| formula | space group | case | theory | result |
|---|---|---|---|---|
| Pt<sub>2</sub>Ga<sub>5</sub> | C2/c | (100) facet | ML-r²SCAN | E<sub>surf</sub> 0.80 J/m^2 |
| C<sub>10</sub>H<sub>8</sub>BiCl<sub>3</sub>B<sub>2</sub> | P-1 | - | ML-r2SCAN+rVV10 | K<sub>0</sub> 13.7 GPa |